Estimates for ideal, clean interfaces

Formula; Theory; Remark; Work of separation W_sep [J/m2]
hexagonal Nb₃Te₄(101̄0)/SiO₂(001) (I4̄2d) stack; surrogate r²SCAN+rVV10; this method failed a lab check: work of separation; 1.26
Pm-3m TbHg(110) on I-43d Bi4Si3O12(110); surrogate r²SCAN+rVV10; this method failed a lab check: work of separation; 2.58
rhombohedral Ti₅Al₂C₃(0001)/α-Ga(111) stack; surrogate r²SCAN+rVV10; -; 3.48
hexagonal Hf(101̄1)/tetragonal Cs₂HgO₂(001) stack; surrogate r²SCAN+rVV10; this method failed a lab check: work of separation; 0.59